Formula, Method, Interfacial energy [J/m^2]
ZrRuSi/InAlAs2(001) contact, ML-r2SCAN, 0.65
MoNi3 on GaP(001), ML-r2SCAN, 0.56
ErGa3/BP(110) contact, ML-r2SCAN, 1.14
Ti2N/GaAs(110) contact, ML-r2SCAN, 1.04
Ti4P3/F-terminated diamond(110) contact, ML-r2SCAN, -3.53
Pd2As on Ge(001), ML-r2SCAN, 0.33
TiGa3/AlAs(001) contact, ML-r2SCAN, 1.07
NbB/Cd2SeTe(001) contact, ML-r2SCAN, 1.47